Approximate values from a learned model for real and hypothetical materials.

Formula  Space group  Case  Theory  Remark  Result
In0.0625Al0.125Ga0.8125As0.3125P0.6875–In0.0625Al0.9375As0.375P0.625 heterointerface on a (001) In0.375Al0.625As substrate  -  -  ML-HSE06 + SOC  this method failed a lab check  hole barrier from the first layer into the second 0.44 eV
(211)-oriented Zr2P3Se surface  P4/nmm  -  ML-DFT-r2SCAN  -  surface energy 0.79 J/m²
Zn3N2  Ia-3  temperature: 300  ML-DFT-r2SCAN  -  mean lattice thermal conductivity with one isotope of each element at 300 K by the Boltzmann equation in r2SCAN 2.95 W/(m K)
Ta5Si3Hg2Pd2O8  Pnma  -  ML-DFT-HSE06  -  estimated band gap 0.00 eV
HfFe4Zn8  I4/mmm  (107) surface  ML-DFT-r2SCAN  -  work function 4.29 eV
Mg2CoAg8  P4/mmm  -  ML-DFT-r2SCAN  -  estimated band gap 0.00 eV
ZnO–Ga0.625In0.375N heterointerface on a (0001) ZnO substrate  -  -  ML-HSE06 + SOC  this method failed a lab check  hole barrier from the first layer into the second -0.28 eV
Ru3Ga on amorphous ZrO2  -  -  ML-DFT-r2SCAN  a learned potential made the glass; this method failed a lab check  effective work function 4.37 eV
(211)-oriented W7Cr surface  Im-3m  -  ML-DFT-r2SCAN  -  surface energy 3.68 J/m²
β-Ga2O3 (-201)–LaZn5 interface  -  -  ML-r2SCAN with HSE06 band edges  this method failed a lab check  electron barrier -0.17 eV
Nb2Pd3Se8  Pbam  W on Nb's site  ML-DFT-HSE06  further charges may be stable  transition level above valence band (+1/0) 0.92 eV
Ag2ZnGeSe2S2  Pmn2_1  -  ML-DFT-r2SCAN  -  estimated band gap 0.84 eV
Co (0001) deposited on Mg-terminated cubic perovskite-type KMgF3 (001)  -  -  ML-r2SCAN+rVV10 with HSE06 band edges  -  electron barrier 4.77 eV
β-Ga2O3–β-AlGaO3 heterointerface on a (−201) β-Al0.75Ga1.25O3 substrate  -  -  an ML model of a dielectric-dependent hybrid + SOC  this method failed a lab check  hole barrier from the first layer into the second 0.22 eV
La2Mo2O9  P2_1/c  -  ML-r2SCAN+U  without LO-TO splitting  highest zone-center phonon 902 cm⁻¹
6H-SiC (0001)–ScB12 interface  -  -  ML-r2SCAN with HSE06 band edges  this method failed a lab check  electron barrier 0.81 eV